Surrogate-model predictions

fcc Au(100) on rhombohedral RbNdSe₂(10-14) by ML-predicted r2SCAN+rVV10 (remark: this method failed a lab check: work of separation) → ideal work of separation (W_sep) 0.87 J/m^2
bcc K(100) on perovskite GdGaO₃(001) by ML-predicted r2SCAN+rVV10 (remark: this method failed a lab check: work of separation) → ideal work of separation (W_sep) 0.74 J/m^2
orthorhombic Bi₂TeO₆(010) on trigonal BaMg₂As₂(0001) by ML-predicted r2SCAN+rVV10 → ideal work of separation (W_sep) 1.65 J/m^2
tetragonal SnF₄(001) on tetragonal Cu₂CdSnS₄(001) by ML-predicted r2SCAN+rVV10 → ideal work of separation (W_sep) 0.35 J/m^2
Ce(111) on top of TiC(001) by ML-predicted r2SCAN+rVV10 (remark: this method has passed no lab check, and failed one on pairs that react) → separation work 2.63 J/m^2
hexagonal Ti₂GaC(0001) on cubic Cs₂TeCl₆(100) by ML-predicted r2SCAN+rVV10 (remark: this method failed a lab check: work of separation) → ideal work of separation (W_sep) 0.75 J/m^2
413 MAX phase AlTi₄N₃(0001) on rhombohedral RbErS₂(0001) by ML-predicted r2SCAN+rVV10 (remark: this method failed a lab check: work of separation) → ideal work of separation (W_sep) 0.4 J/m^2
tetragonal NbPd₃(001) on trigonal La₂O₂Se(01-11) by ML-predicted r2SCAN+rVV10 (remark: this method failed a lab check: work of separation) → ideal work of separation (W_sep) 2.08 J/m^2